{"formula": "C₁₂H₂₄Y₃", "sg": "Fdd2, No. 43", "xc": "ML-r²SCAN+rVV10 shifted to the HSE06 gap", "efficiency of an ideal solar cell 0.5 μm thick by direct absorption [%]": 0.2}
{"formula": "ScAlGa₂Ni₂Ge₃O₁₄", "sg": "P321, No. 150", "xc": "ML-r2SCAN", "transverse sound speed [km/s]": 3.93}
{"formula": "Fm3̄m Li₂Te(111) on a Cc Ga₂Se₃(010) substrate", "xc": "ML-r²SCAN+rVV10 with HSE06 band edges", "conduction offset (film less substrate) [eV]": 0.95}
{"formula": "TiFe₄Ru₂Al₅", "sg": "P2/m, No. 10", "xc": "ML-r2SCAN", "size of the spin polarisation at Fermi level [%]": 0.3}
{"formula": "Ti₄Ga₂Si₅", "sg": "Ibam, No. 72", "xc": "ML-r2SCAN", "permittivity at 633 nm (ε2)": 21.1}
{"formula": "Sr₅SiBi₂", "sg": "Pnma, No. 62", "xc": "ML-r²SCAN shifted to the HSE06 gap with spin–orbit coupling", "estimated onset above band gap [eV]": 0.142}
{"formula": "Ba₁₄Cd₃Cu₉Bi₅Sb₁₃", "sg": "P6̄m2, No. 187", "xc": "ML-r²SCAN+rVV10", "Young's modulus [GPa]": 63}
{"formula": "Mg₄Ag₃Al", "sg": "Im3̄m, No. 229", "xc": "ML-r2SCAN", "density [g/cm³]": 5.10}
{"formula": "CsAlO₂", "sg": "Fd3̄m, No. 227", "xc": "ML-r²SCAN with spin–orbit coupling", "conduction spin splitting [meV]": 0.0}
{"formula": "BiAlSeO₆", "sg": "P312, No. 149", "xc": "ML-r2SCAN", "estimated least direct gap [eV]": 2.67}
{"formula": "In₂Si₃Bi₂", "sg": "Pnnm, No. 58", "xc": "ML-r²SCAN+rVV10", "reflectance (550 nm) [%]": 62.4}
{"formula": "NaTi₂RhIr₂In₂", "sg": "P4̄m2, No. 115", "xc": "ML-r2SCAN", "hydrostatic bulk modulus [GPa]": 126}
{"formula": "LaCo₂As₃", "sg": "I4/mmm, No. 139", "xc": "ML-r²SCAN+rVV10", "cohesive energy [eV/atom]": 4.55}
{"formula": "Cu2SnTaTe5", "sg": "P21/m", "xc": "ML-r²SCAN+rVV10", "elastic constant (C13) [GPa]": 17}
{"formula": "MnNiF₆", "sg": "R3̄, No. 148", "case": "for T = 300 K", "xc": "ML-r²SCAN+U", "lattice thermal conductivity [W/(m K)]": 10.0}
{"formula": "Co5Ge2C4S", "sg": "P-1", "xc": "ML-r2SCAN", "remark": "probably metallic, and in good metals electrons carry most of the heat", "minimum lattice thermal conductivity [W/(m K)]": 1.38}
{"formula": "MgAl4Bi2", "sg": "Cmmm", "xc": "ML-r²SCAN+rVV10", "interband ε2 (1.5 eV)": 37.1}
{"formula": "ScHf4Te8", "sg": "R-3m", "xc": "ML-r²SCAN+rVV10", "states at the Fermi level [per eV per atom]": 0.425}
{"formula": "Zr₃Pt₂Ge", "sg": "P4/mmm, No. 123", "xc": "ML-r2SCAN", "interband ε2 (1.5 eV)": 26.5}
{"formula": "SrIrCuScSn", "sg": "P4/nmm, No. 129", "xc": "ML-r2SCAN", "mean interband ε2 from 800 to 2500 nm": 18.7}
{"formula": "ScHfCoZn", "sg": "Immm", "xc": "ML-r2SCAN", "log moment slope with log volume": 1.52}
{"formula": "Mn2GeI4Br3", "sg": "P21", "xc": "ML-r²SCAN+rVV10", "widest phonon gap [cm-1]": 10}
{"formula": "KMgIrF₆", "sg": "P312, No. 149", "xc": "ML-r²SCAN shifted to the HSE06 gap with spin–orbit coupling", "birefringence at 589 nm": 0.0236}
{"formula": "La₆Ga₁₀CuGe₃Pt₃", "sg": "Pnma, No. 62", "xc": "ML-r2SCAN", "Debye temperature of the mean phonon frequency [K]": 245}